Predictions of a model fitted to DFT for known or invented materials (not simulated directly)

[ML-r²SCAN with hybrid band edges] a-Si₀.₉Hf₀.₁O₂ on top of 4H-SiC (remark: a learned potential made the glass; this method failed a lab check): electron barrier = 2.8 eV
[ML-HSE06] LaScS₂ (#166): estimated band gap = 0.0 eV
[ML-r2SCAN] Cs6OBr4 (R-3c): electronic permittivity = 2.8
[ML-RPBE] (101)-oriented Fe₃Ge₂ surface (#62): adsorption energy of H by RPBE = -0.6 eV